| Formula | Space group | Method | Real permittivity ε′ at 633 nm |
|---|---|---|---|
| Ca3Zn3In | Cmcm | ML-r²SCAN | -12.8 |
| Ca3Ga9Pd2 | Immm | ML-r²SCAN | -3.8 |
| Ta2AlGa2 | P4/mbm | ML-r²SCAN | 7.5 |
| Au12Al3Ti | P4/mmm | ML-r²SCAN | -7.3 |
| ScHfGa | C2/m | ML-r²SCAN | -0.9 |
| SrPt3In2 | P6/mmm | ML-r²SCAN | -8.9 |
| Ag3Cu8In2 | Cmmm | ML-r²SCAN | -16.0 |
| Zr10Sc6C2N9 | Cmcm | ML-r²SCAN | -0.2 |